Estimates, from a fitted model

For each compound: ML-estimated a lattice parameter [Å]; ML-estimated melting point [K]
NbPd [Im-3m] = 2.986, 1928
LaMn2Si2C [P4/mmm] = 4.166, 1716
LiPdMg [P-62m] = 5.901, 1000
Nb₂C₀.₈₁AsB₀.₁₉ [P6₃/mmc] = 3.339, 2421
LaMgSiH [P4/nmm] = 4.433, 1429
CrH8 [I4/mmm] = 5.637, 238
CsNaSmNbO₅ [P4/nmm] = 6.43, 1686
SrMgSbF [P4/nmm] = 4.457, 1499
Ba₃Ir₂ [R-3] = 10.14, 1085
NdSi2Ru3 [P6/mmm] = 5.667, 2044
Ba₃LaFeS₆ [R-3c] = 12.25, 1630
K3Sb8O21 [P63/mcm] = 8.77, 1582
TeSb2O2 [I4/mmm] = 3.840, 959
Zr₂Ni₀.₃₇Fe₀.₆₃ [I4/mcm] = 7.00, 1285
Y₂BeS₄ [Fd-3m] = 10.96, 1784
Fe₁.₀₅Mn₀.₀₁Ge₀.₉₁₂Ru₀.₀₄₈H₆O₆ [P4₂/n] = 8.19, 741
GdTiSb [I4/mmm] = 4.189, 1932
YbFe₀.₃Si₂Rh₁.₇ [I4/mmm] = 4.426, 1799
Pb₅Ho₈Co₄O₂₁ [I4/m] = 7.46, 1804
AuRh₃Tm [Pm-3m] = 3.976, 1857
RbAu₄Sn₆ [P-6m2] = 8.24, 791
hafnium diarsenide [P4/nmm] = 3.988, 1826
Nb₃.₉Sb₀.₁ [Pm-3n] = 4.070, 2519
KMgN [Fm-3m] = 4.435, 1219
Cs2CuCl3.34Br0.66 [I4/mmm] = 6.276, 683
SrCo₂Sn₉ [P6/mmm] = 8.79, 871
BaErZnFeO₅ [P4/mmm] = 3.959, 1751
TmP₂Au₂ [I4/mmm] = 4.029, 1447
Ca2.35Ce1.65Bi3 [I-43d] = 8.70, 1677
BaCu₀.₉₂In₁.₀₈P₂ [I4/mmm] = 4.206, 1358
Ti₁.₉V₀.₁O₃ [R-3c] = 5.392, 2064
PtF6CCl3O3 [P63/m] = 8.98, 325